# Neural-network predictions for materials that may not exist (not first-principles results)

amorphous Zn79Sb11W10 oxide; ML-r2SCAN+rVV10 (remark: a learned potential made the glass); Young's modulus E 88 GPa
a-Ge<sub>0.29</sub>Si<sub>0.15</sub>Te<sub>0.32</sub>Se<sub>0.24</sub>; ML-r2SCAN+rVV10 (remark: a learned potential made the glass); Young's modulus E 23 GPa
amorphous silicon strontium oxynitride (Sr/(Si+Sr) = 0.19, N/(N+O) = 0.08); ML-r2SCAN+rVV10 (remark: a learned potential made the glass); Young's modulus E 71 GPa
a-Al<sub>0.43</sub>Hf<sub>0.32</sub>Si<sub>0.25</sub>O<sub>1.78</sub>; ML-r2SCAN+rVV10 (remark: a learned potential made the glass); Young's modulus E 122 GPa
amorphous Nb80Sn7Au7Si6 oxide; ML-r2SCAN+rVV10 (remark: a learned potential made the glass); Young's modulus E 65 GPa
amorphous Si97Al3 oxynitride with 44% N; ML-r2SCAN+rVV10 (remark: a learned potential made the glass); Young's modulus E 151 GPa
a-Ge<sub>0.51</sub>As<sub>0.23</sub>Te<sub>0.26</sub>; ML-r2SCAN+rVV10 (remark: a learned potential made the glass); Young's modulus E 40 GPa
a-Ti<sub>0.52</sub>Bi<sub>0.33</sub>W<sub>0.15</sub>O<sub>1.98</sub>; ML-r2SCAN+rVV10 (remark: a learned potential made the glass); Young's modulus E 75 GPa
amorphous Al48Lu27Hf25 oxide; ML-r2SCAN+rVV10 (remark: a learned potential made the glass); Young's modulus E 137 GPa
amorphous Zn59Hf41 oxide; ML-r2SCAN+rVV10 (remark: a learned potential made the glass); Young's modulus E 112 GPa
amorphous Ca65La35 oxide; ML-r2SCAN+rVV10 (remark: a learned potential made the glass); Young's modulus E 69 GPa
a-Lu<sub>0.63</sub>Zr<sub>0.32</sub>Hf<sub>0.05</sub>O<sub>1.69</sub>; ML-r2SCAN+rVV10 (remark: a learned potential made the glass); Young's modulus E 128 GPa
a-W<sub>0.5</sub>Zr<sub>0.41</sub>Ta<sub>0.09</sub>O<sub>2.54</sub>; ML-r2SCAN+rVV10 (remark: a learned potential made the glass); Young's modulus E 60 GPa
amorphous Si57W25Ta18; ML-r2SCAN (remark: a learned potential made the glass; the modulus is about 15% above a fully relaxed glass's); Young's modulus E 193 GPa
amorphous silicon boron strontium oxynitride (B/(Si+B+Sr) = 0.22, Sr/(Si+B+Sr) = 0.11, N/(N+O) = 0.06); ML-r2SCAN+rVV10 (remark: a learned potential made the glass); Young's modulus E 59 GPa
amorphous Pb37Hf33Al19Zr11 oxide; ML-r2SCAN+rVV10 (remark: a learned potential made the glass); Young's modulus E 73 GPa